a-In16.9Al13.4Hf8.1O61.6 by ML-r2SCAN+rVV10 (remark: a learned potential made the glass) → E-modulus 126 GPa